# Properties predicted by machine learning for possibly hypothetical materials (not first-principles results)

Compound; Theory; Remark; Work of interfacial separation [J/m2]
rhombohedral InSe (0001) on cubic SnTe (111); ML-r2SCAN+rVV10; this method failed a lab check; 0.2
hexagonal WB2 (10-12) on triclinic HfZrO4 (001) [baddeleyite (001)]; ML-r2SCAN+rVV10; this method failed a lab check; 1.9
cation-ordered rock-salt Li3NbO4 (110) on hexagonal LaBr3 (10-11); ML-r2SCAN+rVV10; this method failed a lab check; 0.4
Fm-3m Pt(110) on I4/mmm Sr2TiO4(001), fit 2; ML-r2SCAN+rVV10; this method failed a lab check; 1.6
R-3m CaCN2(01-12) on Pbcn MgNb2O6(100); ML-r2SCAN+rVV10; this method failed a lab check; 1.2
tetragonal Ba2ZnN2 (001) on α-W (100); ML-r2SCAN+rVV10; this method failed a lab check; 2.5
P42/mnm IrO2(110) on Fm-3m BaS(100); ML-r2SCAN+rVV10; this method failed a lab check; 1.3
cubic LaNi2 (111) on rhombohedral Ge4As2Te7 (0001); ML-r2SCAN+rVV10; this method failed a lab check; 2.0
Fm-3m Ir(100) on P63/mmc Ti3SiC2(0001); ML-r2SCAN+rVV10; this method failed a lab check; 7.0
orthorhombic SrCaSn (101) on B1 MgO (100); ML-r2SCAN+rVV10; this method failed a lab check; 0.6
rhombohedral CuInO2 (11-20) on cubic Laves phase YRh2 (100); ML-r2SCAN+rVV10; this method failed a lab check; 2.9
tetragonal Fe2B (101) on cubic HfO2 (110); ML-r2SCAN+rVV10; this method failed a lab check; 2.1
rhombohedral CdCl2 (0001) on hexagonal YGa2 (0001); ML-r2SCAN+rVV10; this method failed a lab check; 1.7
cubic CaSe (100) on grossite CaAl4O7 (100); ML-r2SCAN+rVV10; this method failed a lab check; 0.8
monoclinic TaON (100) on orthorhombic MoO3 (100), coincidence cell 2; ML-r2SCAN+rVV10; this method failed a lab check; 0.5
R-3c LaCuO3(10-14) on Fm-3m CaF2(111), fit 3; ML-r2SCAN+rVV10; this method failed a lab check; 1.0
P4/nmm AgLaOS(001) on P4/nmm SnO(001), fit 2; ML-r2SCAN+rVV10; this method failed a lab check; 0.8
trigonal MgBr2 (0001) on hexagonal Ru (0001); ML-r2SCAN+rVV10; this method failed a lab check; 0.5
hexagonal BeO (11-20) on orthorhombic Cs2S3 (110); ML-r2SCAN+rVV10; this method failed a lab check; 0.3
tetragonal SnF4 (001) on hexagonal MoTe2 (0001); ML-r2SCAN+rVV10; this method failed a lab check; 0.3
tetragonal TlInSe2 (100) on trigonal SiO2 (10-10), coincidence cell 2; ML-r2SCAN+rVV10; this method failed a lab check; 1.3
orthorhombic LaYO3 (100) on cubic Y2Ti2O7 (110); ML-r2SCAN+rVV10; this method failed a lab check; 1.4
hexagonal InN (0001)A on cubic SrS (100), coincidence cell 2; ML-r2SCAN+rVV10; this method failed a lab check; 1.2
tetragonal NiF2 (100) on cubic Laves phase ZrW2 (110); ML-r2SCAN+rVV10; this method failed a lab check; 2.7